At the ML-r²SCAN level, non-crystalline bismuth-antimony-selenium (25 at.% Bi, 40 at.% Sb and 35 at.% Se) (remark: a learned potential made the glass) shows a zero-frequency dielectric constant of 39.9.

At the ML-r2SCAN+rVV10 with HSE06 band edges level, bismuth oxyiodide monolayer/cobalt disilicide (111) (remark: this method failed a lab check) shows an electron barrier height of 0.06 eV.